Machine-learning estimates, not calculations

{"formula": "4H-SiC", "case": "one Mn atom in an interstitial position paired with Sb occupying one C site at nearest-neighbour distance", "xc": "ML-HSE06", "pair binding energy for a Fermi level at mid-gap [eV]": -0.12}
{"formula": "α-quartz SiO2", "sg": "P3221", "case": "interstitial F next to interstitial Si", "xc": "ML-HSE06", "association energy for F_i(-1) + Si_i(0) → F_i–Si_i(-1) [eV]": 0.91}
{"formula": "baddeleyite-type HfO2", "case": "complex of one H atom in an interstitial position and Zr at a site normally held by Hf at nearest-neighbour separation", "xc": "ML-HSE06", "binding energy (positive if they attract) (Zr_Hf(0) + H_i(-1) → Zr_Hf–H_i(-1)) [eV]": 0.11}
{"formula": "hexagonal GaN", "case": "complex of a single Cl atom replacing N and the Ga monovacancy at nearest-neighbour separation", "xc": "ML-predicted HSE06", "association energy for Cl_N(+2) + v_Ga(-3) → Cl_N–v_Ga(-1) [eV]": 4.7}
{"formula": "α-Al2O3", "case": "Be on Al's site next to Y on Al's site", "xc": "ML-HSE06", "energy gain upon Be_Al(-1) + Y_Al(0) → Be_Al–Y_Al(-1) [eV]": 0.27}
{"formula": "monoclinic ZrO2", "case": "B_Zr-Ge_Zr complex", "xc": "ML-estimated HSE06", "charge-neutral pair binding energy [eV]": 0.59}
{"formula": "diamond cubic Si", "sg": "Fd-3m", "case": "F_i interstitial beside Ag in place of one Si atom", "xc": "ML-predicted HSE06", "fixed-charge binding energy for Ag_Si(0) + F_i(-1) → Ag_Si–F_i(-1) [eV]": 1.09}
{"formula": "HfZrO4", "sg": "Pc", "case": "substitutional Sc on the Hf site next to the Y_Hf substitutional defect, an ordered alloy", "xc": "ML-estimated HSE06", "binding energy (positive if they attract) (between neutral defects) [eV]": 0.9}
{"formula": "C", "sg": "Fd-3m", "case": "interstitial C next to interstitial Cu", "xc": "ML-predicted HSE06", "energy lowering upon pairing, C_i(-1) + Cu_i(0) → C_i–Cu_i(-1) [eV]": 4.52}
{"formula": "β-Ga₂O₃", "sg": "C2/m", "case": "defect pair of a niobium-for-gallium substitution and a vanadium interstitial", "xc": "surrogate HSE", "association energy (positive if bound) for (Nb_Ga-vanadiumᵢ)⁵⁺ from Nb_Ga²⁺ + vanadiumᵢ³⁺ [eV]": -1.7}